compound & space group & case & theory & result \\
\hline
calcium gallate (CaGa$_{2}$O$_{4}$) & Pna2$_{1}$ & - & ML-r2SCAN & static dielectric constant 11 \\
PdAg$_{4}$Au$_{3}$ & C2/m & (10$\bar{1}$) face & ML-r2SCAN & work function 4.6 eV \\
Ta11Ti14Zn2Ru7Pt & P4/mmm & - & ML-r2SCAN & mean linear thermal expansion at 300 K 7 ppm/K \\
TlGa$_{2}$AlAs$_{4}$ & I$\bar{4}$ & - & ML-r2SCAN & mean electron effective mass 0.06 electron masses \\